Estimates for ideal, clean interfaces

[ML-predicted r2SCAN+rVV10] Mo(110)/BaO-terminated BaSnO3(001) (cubic perovskite type) (remark: this method failed a lab check: a work of adhesion's change between two substrates): work of separation = 1.1 J/m²